Rough figures, taken from calculations and perturbed at random

2H-MoS2 (space group P63/mmc), 1NN complex of one Nb atom in place of a host Mo atom with Se on the S sublattice by approximate HSE06 => binding energy at E_F = mid-gap -0.1 eV
alpha-quartz GeO2 (space group P3121), nearest-neighbor pair of substitutional N on the O sublattice and a N_O substitution by approximate HSE06 => energy lowering upon pairing, N_O(0) + N_O(0) → N_O–N_O(0) 1.33 eV
theta-Al2O3, first-neighbour pair formed by the O monovacancy and a vacancy on the O sublattice by approximate HSE06 (remark: v_O–v_O(+4) has rearranged away from the named sites; v_O–v_O(+4) may not be converged) => binding energy (positive if they attract) (v_O(+2) + v_O(+2) → v_O–v_O(+4)) -0.94 eV
monoclinic HfO2, N on O's site next to interstitial Li by approximate HSE06 (remark: N_O–Li_i(+5) may not be converged) => binding energy (positive if they attract) (N_O(+4) + Li_i(+1) → N_O–Li_i(+5)) -0.41 eV
wurtzite GaN, Fe-on-Ga substitution immediately neighbouring C at a site normally held by Ga by approximate HSE06 => binding energy (Fermi level at the conduction band's bottom) 0.67 eV
diamond cubic Si (space group Fd-3m), one C atom in place of a host Si atom immediately neighbouring substitutional S on the Si site by approximate HSE06 => binding energy of the +1 complex 0.4 eV
wurtzite AlN, C_N-Ga_Al pair by approximate HSE06 => binding energy (positive if they attract) (C_N(0) + Ga_Al(0) → C_N–Ga_Al(0)) 0.3 eV
HfSiO4 (space group I41/amd), La replacing a Hf atom paired with a Si atom occupying a Hf site by approximate HSE06 => binding energy (positive if they attract) (between neutral defects) 1.36 eV
zinc-blende SiGe (space group F-43m), B_Ge-V_Ge pair, an ordered alloy by approximate HSE06 (remark: B_Ge–v_Ge(-2) can rearrange into a lower defect; v_Ge(-3) can rearrange into a lower defect) => binding energy at E_F = the conduction band's bottom -0.87 eV
InGaZnO4 (space group P2/m), Sn in place of one In atom next to an extra, interstitial F atom, an ordered alloy by approximate HSE06 (remark: Sn_In–F_i(0) is lower with its parts further apart; Sn_In–F_i can rearrange into a lower defect; F_i can rearrange into a lower defect) => binding energy (positive if they attract) (Fermi level at mid-gap) 0.24 eV
bixbyite Sc2O3, Mg at a Sc site paired with a missing Sc atom by approximate HSE06 (remark: the host may rearrange around v_Sc(+1)) => energy released by the reaction Mg_Sc(-1) + v_Sc(+1) → Mg_Sc–v_Sc(0) 1.24 eV
HfZrO4 (space group Pc), Y-on-Hf substitution and N substituting for O side by side, an ordered alloy by approximate HSE06 => Fermi-level-dependent binding energy at the conduction band's bottom -0.29 eV
beta-Si3N4 (space group P63/m), V_N-V_Si complex by approximate HSE06 (remark: v_Si can rearrange into a lower defect) => neutral-state association energy 5.02 eV
3C-SiC, substitutional O on the C site immediately neighbouring an empty C lattice site by approximate HSE06 => binding energy, neutral complex from neutral partners 2.09 eV
beta-Ga2O3, Fe at a site normally held by Ga adjacent to the Ca_Ga substitutional defect by approximate HSE06 => binding energy (attraction positive) for Ca_Ga(-1) + Fe_Ga(0) → Ca_Ga–Fe_Ga(-1) 0.08 eV
germanium, 1NN complex of Ga on the Ge sublattice with N occupying one Ge site by approximate HSE06 => complex binding energy with E_F at the valence band's top 0.89 eV
zinc-blende InP (space group F-43m), first-neighbour pair formed by Mg at a site normally held by In and Be on the In sublattice by approximate HSE06 => pair binding energy at total charge -2 0.04 eV
bulk 2H-WSe2, phosphorus replacing a selenium atom paired with a V_W vacancy by approximate HSE06 (remark: P_Se–v_W(-3) may not be converged; P_Se–v_W can rearrange into a lower defect) => energy released by the reaction P_Se(-1) + v_W(-2) → P_Se–v_W(-3) -0.74 eV
zinc-blende CdTe, complex of substitutional As on the Te sublattice and As at a Te site by approximate HSE06 (remark: the host may rearrange around As_Te(+1)) => reaction energy gain for As_Te(+1) + As_Te(+1) → As_Te–As_Te(+2) 0.58 eV
C (space group Fd-3m), extra C atom between lattice sites in the first coordination shell of the P_C substitutional defect by approximate HSE06 => complex binding energy for total charge +2 0.06 eV
zinc-blende GaP (space group F-43m), vacancy left by a missing Ga atom immediately neighbouring Si occupying one Ga site by approximate HSE06 (remark: Si_Ga–v_Ga can rearrange into a lower defect; v_Ga can rearrange into a lower defect) => binding energy (positive if they attract) (Fermi level at the conduction band's bottom) 0.65 eV
hexagonal La2O3 (space group P-3m1), Ge_La-Hf_La pair by approximate HSE06 => defect-pair binding energy for Ge_La(+1) + Hf_La(+1) → Ge_La–Hf_La(+2) 0.18 eV
zinc-blende ZnS, complex of the H interstitial and one Al atom in place of a host Zn atom at nearest-neighbour separation by approximate HSE06 => neutral-state association energy 2.56 eV
rhombohedral LaAlO3, nearest-neighbour pair of a single O vacancy and the Mg_Al substitutional defect by approximate HSE06 => complex binding energy, Mg_Al(-1) + v_O(+1) → Mg_Al–v_O(0) 0.1 eV